Output of a DFT surrogate (not simulated directly):

ML-r2SCAN with HSE06 band edges run on V3Pd on H-terminated diamond(001) (remark: this method failed a lab check) finished: φ_Bn = 4.60 eV
ML-HSE06 on a learned potential's paths run on Mg₂V₂O₇ (magnesium pyrovanadate) [C2/c], Mg vacancy diffusion, ion charge: 2, path: the easiest finished: migration barrier E_m = 1.05 eV
ML-DFT-r2SCAN run on Al2Cr2AgPd2Au2 [Pmma] finished: compression modulus = 137 GPa
ML-r2SCAN+rVV10 run on Ca2GeSe4 [Pnma] finished: hole eff. mass = 1.43 m_e
ML-r2SCAN+rVV10 run on Cd(0001) on Si3N4(0001) (β-silicon nitride structure) (remark: this method failed a lab check) finished: interface separation energy = 0.79 J/m^2
ML-r2SCAN+rVV10 with HSE06 band edges run on monolayer MoTe2 on CuZn(110) (remark: this method failed a lab check) finished: φ_Bn = 0.49 eV
ML-DFT-HSE06 run on Na₄Sr₃Mo₃O₁₁ [P6₃mc] finished: estimated band gap = 2.17 eV
ML-r2SCAN+rVV10 run on monolayer MoSSe (Se side down) on Td-MoTe2 finished: work of separation without relaxation = 0.27 J/m^2
ML-DFT-r2SCAN run on F in Co at 500 K finished: grain-boundary segregation free energy ΔG_seg = -1.31 eV
ML-DFT-r2SCAN run on a-Al₂O₃ with a crystalline Nb₃Al overlayer, with 7 interfacial O atoms per nm² (remark: a learned potential made the glass; this method failed a lab check) finished: eWF = 4.16 eV
ML-DFT-r2SCAN run on Ba₂HfO₄ [Pmc2₁], (110)-oriented surface finished: surface energy γ = 0.89 J/m^2
ML-DFT-r2SCAN run on MgZn₂In₂ [P3̄m1] finished: formation energy from the elements = 0.00 eV per atom
ML-r2SCAN, from the Fermi surface run on Mg2Cu [Pnma] finished: average plasma frequency ω_p = 6.51 eV
an ML model of a dielectric-dependent hybrid + SOC run on β-Al1.25In0.25Ga0.5O3/β-Al1.25Ga0.75O3 on β-AlGaO3(001) (remark: this method failed a lab check) finished: hole barrier from β-Al₁.₂₅In₀.₂₅Ga₀.₅O₃ into β-Al₁.₂₅Ga₀.₇₅O₃ = 0.05 eV
ML-r2SCAN+rVV10 run on ordered RbI₀.₅Cl₀.₅ [R3̄m], (101̄4)-oriented surface finished: IP = 5.68 eV
ML-DFT-r2SCAN run on Na₄NpIrF₁₆ [P1] finished: hole eff. mass = 35 m_e